Estimated by a model fitted to DFT

estimated HSE06 predicts that Li on Zn's site next to Ti on Zn's site in wurtzite ZnO in P63mc has a binding energy at E_F = the conduction band's bottom of 0.86 eV.
ML-predicted HSE06 gives one Li atom in place of a host Zn atom with one Y atom in place of a host In atom as its nearest neighbour in crystalline InGaZnO4, with Ga and Zn ordered in rows a reaction energy gain for Li_Zn(-1) + Y_In(0) → Li_Zn–Y_In(-1) of 0.05 eV.
surrogate HSE06 predicts that a Si vacancy next to interstitial C in diamond cubic Si in Fd-3m has a binding energy (positive if they attract) (v_Si(-1) + C_i(0) → v_Si–C_i(-1)) of 3 eV.
surrogate HSE06 predicts that the Be_C-Cl_C pair in zinc-blende SiC has a charge-conserving binding energy for Be_C(-2) + Cl_C(+3) → Be_C–Cl_C(+1) of 2.88 eV.
estimated HSE06 gives chlorine at an oxygen site paired with an extra, interstitial nitrogen atom in m-ZrO2 a complex binding energy, Cl_O(+1) + N_i(-2) → Cl_O–N_i(-1) of 0.72 eV.
surrogate HSE06 predicts that the Te_O-Ti_In pair in bixbyite In2O3 has a binding energy (Fermi level at the conduction band's bottom) of 0.38 eV.
ML-predicted HSE06 gives a single W atom replacing Al with B at a site normally held by Al as its nearest neighbour in wurtzite AlN in P63mc an energy released by the reaction B_Al(0) + W_Al(-2) → B_Al–W_Al(-2) of 0.55 eV.
estimated HSE06 predicts that a complex of one Te atom in place of a host N atom and one Te atom in place of a host N atom at nearest-neighbour separation in hexagonal GaN has a binding energy associated with Te_N(+1) + Te_N(+2) → Te_N–Te_N(+3) of -0.45 eV.
ML-estimated HSE gives O on N's site next to interstitial vanadium (V, which isn't a vacancy) in h-BN in P63/mmc an association energy for Fermi level in the middle of the gap (positive = bound) of -0.52 eV.
ML-estimated HSE06 gives a complex of substitutional Zn on the La site and Ti occupying one La site at nearest-neighbour separation in rhombohedral LaAlO3 a complex binding energy with E_F at mid-gap of 0.49 eV.
ML-predicted HSE06 gives the vanadium interstitial next to the F interstitial in low quartz (SiO2) a binding energy for F_i (q = 0) + vanadium_i (q = +2) -> (F_i-vanadium_i) (q = +2) (> 0 is attractive) of 1.01 eV.
surrogate HSE06 gives the 1NN complex of Cu occupying one Si site with P occupying one Si site in hafnon, HfSiO4 a binding energy for Cu_Si(-3) + P_Si(-1) → Cu_Si–P_Si(-4) of -0.44 eV.
surrogate HSE06 predicts that an extra Be atom between lattice sites directly beside substitutional Na on the Zr site in HfZrO4 in Pc (an ordered alloy) has an energy lowering upon pairing, Na_Zr(0) + Be_i(+2) → Na_Zr–Be_i(+2) of 0.58 eV.
ML-predicted HSE06 gives the Na_i defect and one N atom in an interstitial position side by side in diamond-cubic Ge in Fd-3m an energy gain upon N_i(-1) + Na_i(+1) → N_i–Na_i(0) of 0.95 eV.
ML-predicted HSE06 predicts that the Mg_Hf-P_O pair in monoclinic HfO2 in P21/c has a pair binding energy (Mg_Hf(-2) + P_O(-1) → Mg_Hf–P_O(-3)) of -0.28 eV.
ML-HSE06 predicts that a Ca_Mo substitution paired with a H_i interstitial in 2H-MoS2 in P63/mmc has a reaction energy gain for Ca_Mo(-1) + H_i(+1) → Ca_Mo–H_i(0) of 1.14 eV.
ML-HSE06 gives the first-neighbour pair formed by one Re atom in place of a host Sn atom and an extra F atom between lattice sites in litharge-type SnO a pair binding energy at total charge 0 of 0.56 eV.
ML-HSE06 predicts that one H atom in an interstitial position next to Sn at a site normally held by Al in alpha-Al2O3 in R-3c has a binding energy of the complex formed via Sn_Al(0) + H_i(-1) → Sn_Al–H_i(-1) of 1.2 eV.
estimated HSE06 gives the N_As-Ti_Ga pair in zinc-blende GaAs a binding energy (positive if they attract) (between neutral defects) of 0.32 eV.
estimated HSE06 gives a single Ni interstitial and Si substituting for In on neighbouring sites in zinc-blende InP a binding energy in the neutral charge state of 0.15 eV.
ML-HSE06 gives substitutional Fe on the Ga site with As at a site normally held by Ga as its nearest neighbour in β-Ga2O3 in C2/m an energy gain upon As_Ga(+1) + Fe_Ga(0) → As_Ga–Fe_Ga(+1) of 0.19 eV.
surrogate HSE06 gives Lu on Si's site next to interstitial F in orthorhombic Si2N2O a binding energy associated with Lu_Si(0) + F_i(0) → Lu_Si–F_i(0) of 1.6 eV.
ML-HSE06 gives O substituting for Te in the first coordination shell of the O-on-Te substitution in zinc-blende ZnTe an energy lowering upon pairing, O_Te(0) + O_Te(0) → O_Te–O_Te(0) of 0.2 eV.
ML-predicted HSE06 predicts that a complex of a single H interstitial and a single P atom replacing O at nearest-neighbour separation in anatase TiO2 in I41/amd has a binding energy (positive if they attract) (between neutral defects) of 1.74 eV.